Estimated by a model fitted to DFT

{"formula": "alpha-GaN", "case": "Ag in place of one Ga atom next to an extra, interstitial Li atom", "xc": "surrogate HSE06", "binding energy with pair and constituents neutral [eV]": 3.16}
{"formula": "α-Al2O3", "case": "Cu atom at an interstitial site with charge 0", "xc": "surrogate r2SCAN", "kinetic barrier to long-range diffusion [eV]": 1.45}